At the ML-r²SCAN+rVV10 level, the (212) face of KTl$_{3}$Zn$_{2}$B$_{4}$O$_{10}$ (space group #2) shows an IP of 5.32 eV.

According to ML-r2SCAN, the (001) face of KAgCr$_{2}$O$_{7}$ (space group #62) has an IP of 6.50 eV.

At the ML-r2SCAN level, the (100) face of Sc$_{5}$Ti$_{2}$O$_{11}$ (space group #44) shows an IP of 3.10 eV.

According to ML-r²SCAN+U, the (100) face of Ba$_{4}$ScNbO$_{8}$ (space group #65) has an IP of 3.79 eV.

At the ML-r²SCAN+rVV10 level, the (10-14) surface of AgDyS2 (space group R-3m) (remark: 4f levels left out) shows an IP of 5.43 eV.

At the ML-r2SCAN level, the (100) face of AgIrO$_{2}$ (space group #11) shows an IP of 4.54 eV.

At the ML-r²SCAN+rVV10 level, the (10-12) surface of CdInAsS (space group P3m1) shows an IP of 5.43 eV.

At the ML-r2SCAN level, the (131) face of K$_{3}$Y$_{2}$ScO$_{6}$ (space group #12) shows an IP of 3.92 eV.

According to ML-r²SCAN+rVV10, the (001) face of KScSiS$_{4}$ (space group #4) has an IP of 4.14 eV.

At the ML-r2SCAN level, the (112) face of Cs$_{2}$CoO$_{2}$ (space group #139) shows an IP of 2.40 eV.

At the ML-r²SCAN+rVV10 level, the (010) face of Sr$_{2}$Li$_{2}$UNbAg$_{4}$S$_{10}$ (space group #1) shows an IP of 5.32 eV.

At the ML-r2SCAN level, the (001) surface of Cs3AlTi2O7 (space group C2/c) shows an IP of 4.95 eV.

According to ML-r²SCAN+rVV10, the (131) surface of BaSe2 (space group C2/m) has an IP of 4.51 eV.

According to ML-r2SCAN, the (001) face of BaPrAlPtO$_{6}$ (space group #99) (remark: 4f levels left out) has an IP of 3.24 eV.

According to ML-r²SCAN+rVV10, the (001) face of barium orthothiosilicate (space group #14) has an IP of 4.54 eV.

According to ML-r²SCAN+U, the (100) face of AcBO$_{3}$ (space group #62) has an IP of 5.73 eV.

According to ML-r²SCAN+U+rVV10, the (001) surface of NiMo2O7 (space group P-1) has an IP of 8.54 eV.

According to ML-r2SCAN, the (10$\bar{1}$) face of Ca$_{3}$Nb$_{4}$O$_{12}$Cl$_{2}$ (space group #15) has an IP of 7.49 eV.

According to ML-r²SCAN+rVV10, the (101) face of AlV$_{6}$S$_{12}$ (space group #44) has an IP of 5.54 eV.

According to ML-r²SCAN+rVV10, the (10$\bar{1}$) face of Rb$_{2}$CaI$_{2}$Cl$_{2}$ (space group #11) has an IP of 5.95 eV.

At the ML-r2SCAN level, the (100) face of CaBi$_{2}$S$_{4}$ (space group #62) shows an IP of 5.34 eV.

According to ML-r2SCAN, the (100) face of Li$_{2}$ZnTi$_{3}$O$_{8}$ (space group #198) has an IP of 6.54 eV.

According to ML-r2SCAN, the (010) face of Bi$_{3}$GaP$_{12}$O$_{36}$ (space group #8) has an IP of 8.31 eV.

At the ML-r²SCAN+rVV10 level, the (0001) face of bismuth(I) bromide (space group #166) shows an IP of 5.85 eV.

At the ML-r2SCAN level, the (110) surface of CaGeF6 (space group P-1) shows an IP of 9.87 eV.

According to ML-r²SCAN+rVV10, the (100) surface of Mg2SbBO6 (space group Pnma) has an IP of 6.48 eV.

According to ML-r2SCAN, the (101) surface of PtO (space group P212121) has an IP of 5.67 eV.

At the ML-r²SCAN+U+rVV10 level, the (130) surface of Ca12V7WO32 (space group P1) shows an IP of 4.22 eV.

At the ML-r²SCAN+rVV10 level, the (010) surface of C5H13N3O5 (space group P21) shows an IP of 5.86 eV.

According to ML-r²SCAN+rVV10, the (110) face of SrCaLu$_{2}$O$_{5}$ (space group #63) has an IP of 4.63 eV.

According to ML-r2SCAN, the (110) face of GePbSe$_{4}$ (space group #30) has an IP of 5.42 eV.

According to ML-r²SCAN+U, the (101) surface of TaNbO4 (space group I41md) has an IP of 4.45 eV.